Rough figures, taken from calculations and perturbed at random

approximate HSE06 predicts that sulfur in place of one oxygen atom next to silicon at a hafnium site in monoclinic HfO2 [P21/c] (remark: the host may rearrange around S_O–Si_Hf(+8); S_O–Si_Hf(+8) may not be converged; S_O–Si_Hf(+4) has rearranged away from the named sites; a level of S_O–Si_Hf may be missing) has a transition level above valence band (+8/+4) of 0.82 eV. approximate HSE06 gives the nearest-neighbour pair of N substituting for O and substitutional Sc on the Hf site in HfZrO4 [Pc] (an ordered alloy) a transition level above valence band (+1/0) of 2.1 eV.